Compound	Method	Remark	Work of separation per unit area [J/m^2]
P4/mbm Ta3B2(100)/I41/a SrZnF4(101) stack	ML-r2SCAN+rVV10	this method failed a lab check	2.2
I4/mcm TiSb2(110) on Pmc21 ScAlN2(100) [wurtzite (11-20)], fit 2	ML-r2SCAN+rVV10	this method failed a lab check	1.6
Fm-3m Pd(100)/I-42d CuInS2(110) stack	ML-r2SCAN+rVV10	this method failed a lab check	2.2
P63/mmc Mg(10-10) on R-3m Ba3Nb2O8(0001)	ML-r2SCAN+rVV10	this method failed a lab check	0.6